Approximate values from a learned model for materials that may not exist:

* Hf3WN2(010) surface (Cmcm): ML-r2SCAN meta-GGA work function Φ 3.57 eV